Within ML-r2SCAN, Ti4Nb3Ni (P21/m) is found to have a ρλ along the most favorable axis of 10.8 ×10⁻¹⁶ Ω m².
Within ML-r2SCAN, orthorhombic AgPdZrHf (Pmmm, orthorhombic) is found to have a ρλ along the most favorable axis of 9.0 ×10⁻¹⁶ Ω m².
Ti2CuIrW2 (Pmmm) was studied in ML-r2SCAN, where its ρλ along the most favorable axis equals 8.6 ×10⁻¹⁶ Ω m².
Within ML-r2SCAN, orthorhombic RhY3Ca (Pmmm, orthorhombic) is found to have a ρλ along the most favorable axis of 20.2 ×10⁻¹⁶ Ω m².
Sr3Co2Al (Cmmm) was studied in ML-r2SCAN, where its ρλ along the most favorable axis equals 26.5 ×10⁻¹⁶ Ω m².
Sc6BiS4 (Cmcm) was studied in ML-r2SCAN, where its ρλ along the most favorable axis equals 20.8 ×10⁻¹⁶ Ω m².
monoclinic GaIn3Ca8P3C9 (Cm, monoclinic) was studied in ML-r2SCAN, where its ρλ along the most favorable axis equals 29.7 ×10⁻¹⁶ Ω m².
Within ML-r2SCAN, rhombohedral RhSbS2 (R-3m, rhombohedral) is found to have a ρλ along the most favorable axis of 19.2 ×10⁻¹⁶ Ω m².